Surrogate-model predictions

an ML model of a dielectric-dependent hybrid+SOC run on SrTi0.75Ge0.25O3/BiAl0.25Sc0.75O3 on K0.5Ag0.5TaO3(001) (remark: this method failed a lab check) finished: conduction band offset Ec(BiAl₀.₂₅Sc₀.₇₅O₃) − Ec(SrTi₀.₇₅Ge₀.₂₅O₃) = 0.60 eV
an ML model of a dielectric-dependent hybrid+SOC run on AgNbO3/SrZr0.5Sn0.5O3 on KSbO3(001) (remark: this method failed a lab check) finished: conduction band offset Ec(SrZr₀.₅Sn₀.₅O₃) − Ec(AgNbO₃) = 3.09 eV
an ML model of a dielectric-dependent hybrid+SOC run on β-AlIn₀.₅Ga₀.₅O₃/β-(Al₀.₃₇₅Ga₀.₆₂₅)₂O₃ interface on β-Al₀.₅In₀.₂₅Ga₁.₂₅O₃(2̄01) (remark: this method failed a lab check) finished: conduction band offset Ec(β-Al₀.₇₅Ga₁.₂₅O₃) − Ec(β-AlIn₀.₅Ga₀.₅O₃) = 0.21 eV
an ML model of a dielectric-dependent hybrid+SOC run on Ba₀.₅Sr₀.₅Hf₀.₂₅Sn₀.₇₅O₃/SrHf₀.₅Sn₀.₅O₃ interface on SrSn₀.₂₅Ti₀.₇₅O₃(001) (remark: this method failed a lab check) finished: conduction band offset Ec(SrHf₀.₅Sn₀.₅O₃) − Ec(Ba₀.₅Sr₀.₅Hf₀.₂₅Sn₀.₇₅O₃) = 1.69 eV